Estimated by a model fitted to DFT

## 4H-SiC (P63mc), interstitial C next to interstitial Cr
ML-HSE06 hybrid DFT results
binding energy Eb (neutral pair from neutral constituents, energy released on pairing): 3.14 eV

## β-gallium sesquioxide, molybdenum–calcium defect pair (Mo_Ga–Ca_Ga)
ML-predicted HSE06 hybrid DFT results
binding energy Eb (Ca_Ga[−] + Mo_Ga[+] ⇌ (Ca_Ga-Mo_Ga)[0], energy released on pairing): 0.53 eV

## wurtzite aluminium nitride (P6_3mc), potassium–carbon defect pair (K_i–C_N)
ML-HSE06 hybrid DFT results
binding energy Eb (C_N[3+] + K_i[+] ⇌ (C_N-K_i)[4+], energy released on pairing): -0.42 eV

## quartz (silicon(IV) oxide) (P3_221), nitrogen–sulfur defect pair (N_i–S_O)
surrogate HSE06 hybrid DFT results
binding energy Eb (S_O[+] + N_i[+] ⇌ (S_O-N_i)[2+], energy released on pairing): 1.01 eV

## diamond cubic Si (Fd-3m), interstitial Cr next to interstitial O
ML-predicted HSE06 hybrid DFT results
binding energy Eb (EF at the VBM, energy released on pairing): 0.53 eV

## bixbyite In2O3 (Ia-3), As on In's site next to Sn on In's site
surrogate HSE06 hybrid DFT results
binding energy Eb (As_In[2+] + Sn_In[+] ⇌ (As_In-Sn_In)[3+], energy released on pairing): -0.56 eV

## ferroelectric orthorhombic hafnium(IV) oxide, sodium–lithium defect pair (Na_i–Li_i)
ML-HSE06 hybrid DFT results
binding energy Eb (Li_i[−] + Na_i[+] ⇌ (Li_i-Na_i)[0], energy released on pairing): 0.56 eV

## hexagonal gallium mononitride, strontium–arsenic defect pair (Sr_Ga–As_N)
ML-predicted HSE06 hybrid DFT results
binding energy Eb (As_N[+] + Sr_Ga[+] + h⁺ ⇌ (As_N-Sr_Ga)[3+], energy released on pairing): 1.18 eV